Rough figures, taken from calculations and perturbed at random

approximate HSE gives the complex formed by tin incorporated on the indium sublattice and tellurium incorporated on the arsenic sublattice in CuAu-I ordered In0.5Ga0.5As in P-4m2, No. 115 (compositionally ordered alloy) a binding energy (positive if they attract) (Fermi level at the valence band's top) of -0.59 eV.
approximate HSE predicts that a gallium–antimony divacancy in gallium antimonide (GaSb) (remark: v_Sb can rearrange into a lower defect) has a binding energy (positive if they attract) (v_Ga(-1) + v_Sb(+1) → v_Ga–v_Sb(0)) of 2.12 eV.
approximate HSE predicts that the complex formed by boron incorporated on the gallium sublattice and carbon incorporated on the nitrogen sublattice in gallium nitride (GaN) (remark: B_Ga–C_N(+4) has rearranged away from the named sites; the host may rearrange around C_N(+3)) has a binding energy (positive if they attract) (B_Ga(+1) + C_N(+3) → B_Ga–C_N(+4)) of 2.16 eV.
approximate HSE predicts that a vacancy of Si next to interstitial H in zinc-blende SiGe in F-43m (an ordered alloy) has a binding energy (positive if they attract) (Fermi level at the conduction band's bottom) of 1.49 eV.
approximate HSE gives Cl on O's site next to La on Al's site in alpha-Al2O3 in R-3c (remark: Cl_O–La_Al(-1) has rearranged away from the named sites; the host may rearrange around Cl_O–La_Al(-1); the host may rearrange around Cl_O(-1)) a binding energy (positive if they attract) (Fermi level at the conduction band's bottom) of 1.15 eV.
approximate HSE predicts that the complex formed by antimony incorporated on the germanium sublattice and a vacancy on the oxygen sublattice in tetragonal germanium dioxide has a binding energy (positive if they attract) (Fermi level at the valence band's top) of -1.25 eV.
approximate HSE predicts that the complex formed by boron incorporated on the silicon sublattice and phosphorus incorporated on the silicon sublattice in β-silicon nitride (remark: some electrons of B_Si–P_Si(-4) may be the host's own; B_Si–P_Si(-4) may not be converged; some electrons of P_Si(-3) may be the host's own) has a binding energy (positive if they attract) (Fermi level at the conduction band's bottom) of -1.37 eV.
approximate HSE predicts that the complex formed by aluminum incorporated on the scandium sublattice and interstitial hydrogen in bixbyite scandium oxide has a binding energy (positive if they attract) (Al_Sc(0) + H_i(+1) → Al_Sc–H_i(+1)) of 0.35 eV.
approximate HSE predicts that the complex formed by nitrogen incorporated on the oxygen sublattice and interstitial lithium in alpha-quartz silica (remark: the host may rearrange around N_O–Li_i(-2); some electrons of N_O–Li_i(-2) may be the host's own; the host may rearrange around Li_i(-1)) has a binding energy (positive if they attract) (N_O(-1) + Li_i(-1) → N_O–Li_i(-2)) of 0.25 eV.
approximate HSE gives the complex formed by tin incorporated on the gallium sublattice and tungsten incorporated on the indium sublattice in IGZO (InGaZnO4) in P2/m, No. 10 (compositionally ordered alloy) (remark: Sn_Ga–W_In(+2) can rearrange into a lower defect) a binding energy (positive if they attract) (between neutral defects) of -0.15 eV.
approximate HSE gives the complex formed by beryllium incorporated on the aluminum sublattice and germanium incorporated on the aluminum sublattice in aluminum nitride (AlN) a binding energy (positive if they attract) (between neutral defects) of 4.95 eV.
approximate HSE gives the complex formed by lutetium incorporated on the hafnium sublattice and sulfur incorporated on the oxygen sublattice in monoclinic hafnium oxide in P21/c, No. 14 (remark: a level of Lu_Hf–S_O may be missing) a binding energy (positive if they attract) (Lu_Hf(-1) + S_O(+2) → Lu_Hf–S_O(+1)) of 0.9 eV.